A machine-learned model estimated all of the following values to approximate the stated functional; they are not calculations or measurements. Some random noise has been added.

The ML-HSE06 binding energy (neutral pair relative to its separate neutral parts, positive if bound) for the nearest-neighbour configuration of interstitial O and an extra Zn atom between lattice sites in fluorite CaF2 is about 6.36 eV.
Question: For one Pt atom in place of a host Si atom paired with Ni at a site normally held by Si at nearest-neighbour distance in SiC (P63mc), what is the pair binding energy (neutral charge states, negative if unbound) in ML-HSE06? Answer: 1.3 eV.
With ML-HSE06, the binding energy (cost of moving the two defects far apart, all species neutral) for BN (P63/mmc) with an extra B atom between lattice sites sitting right next to interstitial N is 5.5 eV.
ML-HSE06 predicts the binding energy for Ga on the B sublattice with Mo on the B sublattice as its nearest neighbour in bulk hexagonal BN (remark: all defects neutral) to be about 0.9 eV.
What does ML-HSE06 give for the neutral binding energy (referenced to the two isolated neutral defects, positive if pairing is favoured) of the nearest-neighbour configuration of a single P atom replacing La and the Si_O substitutional defect in rhombohedral LaAlO3? 6.1 eV.
The ML-HSE06 number for the pair binding energy (neutral charge states, negative if unbound) of orthorhombic Si2N2O containing one Cr atom in place of a host N atom and an extra Ta atom between lattice sites as nearest neighbours is 5.0 eV.
For the 1NN complex of a single Mo interstitial with interstitial Ta in Sc2O3 (Ia-3), the ML-HSE06 pair stabilization energy (energy saved by combining two neutral defects into a neutral complex) is 0.0 eV.
